# Surrogate-model predictions for known or invented materials

ML-r²SCAN run on Zr₂IrNi (space group P2₁/m) finished: E_coh = 6.53 eV atom⁻¹
ML-r²SCAN run on Lu3NbO4S3 (space group Pna21) finished: E_coh = 6.60 eV atom⁻¹
ML-r²SCAN+rVV10 run on CsScO2 (space group Fd-3m) finished: E_coh = 5.68 eV atom⁻¹
ML-r²SCAN run on CsPbSb₃S₆ (space group Fdd2) finished: E_coh = 3.17 eV atom⁻¹
ML-r²SCAN run on Cd₂HfNbO₆ (space group Fm-3m) finished: E_coh = 5.68 eV atom⁻¹
ML-r²SCAN run on Na8ZrMo6O24 (space group C2/m) finished: E_coh = 5.33 eV atom⁻¹
ML-r²SCAN run on Be6Si5O12 (space group I-43m) finished: E_coh = 6.14 eV atom⁻¹
ML-r²SCAN run on Sr₁₂TiRu₃O₂₈ (space group P1) finished: E_coh = 5.07 eV atom⁻¹
ML-r²SCAN run on Zr₄Sc₁₂Al₁₁CuAg₂ (space group Cmmm) finished: E_coh = 4.41 eV atom⁻¹
ML-r²SCAN+rVV10 run on Zn₂PdBaS₅ (space group C2) finished: E_coh = 3.80 eV atom⁻¹
ML-r²SCAN run on Co₃W₂ (space group P-1) finished: E_coh = 5.93 eV atom⁻¹
ML-r²SCAN run on TaPdGa (space group Pnma) finished: E_coh = 5.40 eV atom⁻¹
ML-r²SCAN run on Al₂RuSi (space group Amm2) finished: E_coh = 4.94 eV atom⁻¹
ML-r²SCAN run on Li₅N₁₈Ge (space group P-6m2) finished: E_coh = 4.05 eV atom⁻¹
ML-r²SCAN run on La₃Fe₂Al₄ (space group P4₂/n) finished: E_coh = 4.21 eV atom⁻¹
ML-r²SCAN run on Fe₂IrAl₅ (space group Pbam) finished: E_coh = 4.74 eV atom⁻¹
ML-r²SCAN run on Au6GeBi2 (space group Fm-3m) finished: E_coh = 3.09 eV atom⁻¹
ML-r²SCAN run on Dy₂Zn (space group I4/mmm) finished: E_coh = 3.53 eV atom⁻¹
ML-r²SCAN run on YNiIrGe2 (space group P4/nmm) finished: E_coh = 5.55 eV atom⁻¹
ML-r²SCAN run on Ti4CdC3 (space group P63/mmc) finished: E_coh = 6.13 eV atom⁻¹
ML-r²SCAN run on PtMo₇Ge₈Sn₈ (space group P4mm) finished: E_coh = 4.27 eV atom⁻¹
ML-r²SCAN+rVV10 run on Ba₆IrO₂ (space group C2/m) finished: E_coh = 4.22 eV atom⁻¹
ML-r²SCAN run on Be₂GeON₂ (space group P2₁) finished: E_coh = 5.39 eV atom⁻¹
ML-r²SCAN run on Tm₂Mg₃In₃Ga₂Pd₇ (space group C2/m) finished: E_coh = 3.98 eV atom⁻¹
ML-r²SCAN run on Ca3SbIn (space group Pm-3m) finished: E_coh = 3.04 eV atom⁻¹
ML-r²SCAN run on CaNi₅ (space group P6/mmm) finished: E_coh = 4.31 eV atom⁻¹
ML-r²SCAN run on CsThPtO₆ (space group Imma) finished: E_coh = 5.18 eV atom⁻¹
ML-r²SCAN+rVV10 run on LaAsSe3 (space group R-3m) finished: E_coh = 4.12 eV atom⁻¹
ML-r²SCAN run on RaCoSbH2 (space group P63/mmc) finished: E_coh = 3.05 eV atom⁻¹
ML-r²SCAN run on TbMg₂Ni₂ (space group I4/mmm) finished: E_coh = 3.57 eV atom⁻¹
ML-r²SCAN run on Ti₂Cr₃Ga₂Mo₆W₂ (space group I-4m2) finished: E_coh = 5.08 eV atom⁻¹
ML-r²SCAN run on Ga2Cu3Bi3Pd10 (space group Pm) finished: E_coh = 3.91 eV atom⁻¹